Machine-learning estimates, not calculations

Q: What does ML-estimated r2SCAN+rVV10 give for Fm-3m KCl(100) on F-43m SiC(100)?
A: The work of separation W_sep is 0.61 J/m².

Task: estimate the ML-estimated r2SCAN+rVV10 result for Im-3m Na(110) on I4/mcm KInTe2(110) (remark: this method failed a lab check: work of separation).
Answer: work of separation W_sep 0.86 J/m²

Task: estimate the ML-estimated r2SCAN+rVV10 result for YAlO3(110) (Pnma) covered by HoMg(100) (Pm-3m) (remark: this method failed a lab check: work of separation).
Answer: work of separation W_sep 1.98 J/m²

Q: What does ML-estimated r2SCAN+rVV10 give for the Ir(111)–HfSi2(101) interface (remark: this method has passed no lab check, and failed one on pairs that react)?
A: The work of separation W_sep is 4.15 J/m².